About these data: all values are estimated by a machine-learned model of the named method and are neither calculated nor measured. Some random noise has been added.

Here the pair binding energy (energy of the isolated neutral defects minus that of the neutral pair) for Br at a site normally held by Ge with the Mn-on-Ge substitution as its nearest neighbour in Ge (Fd-3m) is given by ML-estimated HSE06 as 1.38 eV.
The ML-estimated HSE06 data give the association energy (energy released on pairing, with all species neutral) for the N interstitial and a vacant Si site side by side in SiGe, ordered as zinc blende (the real alloy is random) as 2.47 eV.
The ML-estimated HSE06 functional places the cluster binding energy (isolated neutral vacancy and dopants minus the neutral cluster) for a vacancy whose nearest neighbours include two Zn and two Al in silicon at 5.4 eV.
The value we adopt for the ML-estimated HSE06 neutral binding energy (referenced to the two isolated neutral defects, positive if pairing is favoured) of N at a site normally held by Si as a nearest neighbour of an interstitial Zr atom in SiGe (F-43m) is about 2.37 eV.
With exchange and correlation described by ML-estimated HSE06, the pair binding strength (energy by which the neutral pair lies below its separate neutral constituents) for Fe at an interstitial site and a single B interstitial in adjacent positions in the Ge (Fd-3m) lattice is 2.6 eV.
Method: ML-estimated HSE06; property: pair binding energy; structure: silicon containing an extra Cu atom between lattice sites and the Au interstitial as nearest neighbours (remark: all defects neutral); value: 0.5 eV.
Here the pair binding energy (energy of the isolated neutral defects minus that of the neutral pair) for the nearest-neighbour configuration of Au at a site normally held by Si and Mn on the Ge sublattice in SiGe (F-43m) is given by ML-estimated HSE06 as 0.52 eV.
